{"compound": "TiN(001) on TeO2(100) (paratellurite structure)", "method": "ML-r²SCAN+rVV10", "remark": "this method failed a lab check", "interfacial work of separation [J m-2]": 1.35}
{"compound": "BaSrTiSe4", "space_group": "P21/m", "method": "ML-r²SCAN+rVV10", "shear modulus [GPa]": 12.6}
{"compound": "La4CoZn", "space_group": "C2/c", "method": "ML-r²SCAN", "heat of formation [eV per atom]": -0.09}
{"compound": "amorphous SiPON (32.5 at.% Si, 3.6 at.% P, 43.4 at.% O and 20.4 at.% N)", "method": "ML-r²SCAN+rVV10", "remark": "a learned potential made the glass", "modulus of elasticity [GPa]": 116}
{"compound": "Na7Co2O6", "space_group": "Cc", "system": "(010) surface", "method": "ML-r²SCAN", "ionization energy [eV]": 2.73}
{"compound": "Ag2ZnSiS4", "space_group": "Pc", "system": "Al on Zn's site", "method": "ML-HSE", "remark": "further charges may be stable", "charge-state transition level (0/+1) referenced to the VBM [eV]": 2.90}
{"compound": "La6Lu4Sc3As8", "space_group": "P-1", "method": "ML-r²SCAN+rVV10", "shear modulus [GPa]": 40.3}
{"compound": "(11-21) Ca3Ag2AuIn3 surface", "space_group": "P-62m", "method": "ML-r²SCAN", "E_surf [J m-2]": 0.77}
{"compound": "Ba3(BH4)3(BO3)", "space_group": "Cmc21", "method": "ML-r²SCAN", "electron effective mass [mₑ]": 1.06}
{"compound": "Ba7Cu14Bi2O17", "space_group": "I-4", "method": "ML-HSE", "estimated E_gap [eV]": 1.95}
{"compound": "Mg3Zr5C", "space_group": "P63/mcm", "method": "ML-r²SCAN", "plasma frequency ω_p [eV]": 2.50}
{"compound": "V4InC3", "space_group": "P63/mmc", "system": "In–V exchange defect, charge: 0", "method": "ML-r²SCAN", "formation energy of a close antisite pair [eV]": 4.46}
{"compound": "(411) BaMn2Bi2 surface", "space_group": "I4/mmm", "system": "from the bulk band edges", "method": "ML-HSE", "ionization energy [eV]": 3.79}
{"compound": "Tc3Ag gate on SiO2", "method": "ML-r²SCAN", "remark": "a learned potential made the glass", "work of separation W_sep without relaxation [J m-2]": 0.54}
{"compound": "Co3IrN", "space_group": "Pm-3m", "method": "ML-r²SCAN", "bulk elastic modulus [GPa]": 262}
{"compound": "Fm-3m Rb2Te(111) on I-42d CuInSe2(103)", "method": "ML-r²SCAN+rVV10 with HSE06 band edges", "hole barrier from Rb2Te into CuInSe2 [eV]": -0.04}
{"compound": "Al2(SeO3)2(SeO4)", "space_group": "C2/c", "system": "(100) face", "method": "ML-r²SCAN", "ionization energy [eV]": 7.95}
{"compound": "Ir (111) on top of Ca-terminated CaSnO3 (010)", "method": "ML-r²SCAN+rVV10 with HSE06 band edges", "Φ_Bn [eV]": 1.00}
{"compound": "VTaO5", "space_group": "P212121", "system": "neutral V vacancy, V-rich", "method": "ML-r²SCAN", "formation enthalpy [eV]": 12.64}
{"compound": "I-42m Zr3GeO8(001) on P21/m Zn3Mo2O9(001)", "method": "ML-r²SCAN+rVV10 with HSE06 band edges", "hole barrier from Zr3GeO8 into Zn3Mo2O9 [eV]": -0.83}
{"compound": "VZn4Pt", "space_group": "F-43m", "method": "ML-r²SCAN", "estimated E_gap [eV]": 0.00}
{"compound": "Ti5Si3 (10-10) (P63/mcm) contact on MgSe2 (100) (Pa-3)", "method": "ML-r²SCAN+rVV10 with HSE06 band edges", "remark": "this method failed a lab check", "Φ_Bn [eV]": 1.22}
{"compound": "Au3In contact to GaSb (100)", "method": "ML-r²SCAN with HSE06 band edges", "remark": "this method failed a lab check", "Φ_Bn [eV]": 0.44}
{"compound": "CaY2SiO6", "space_group": "R3", "system": "V_{Y} center", "method": "ML-HSE", "remark": "further charges may be stable", "charge-state transition level (0/+1) referenced to the VBM [eV]": 1.11}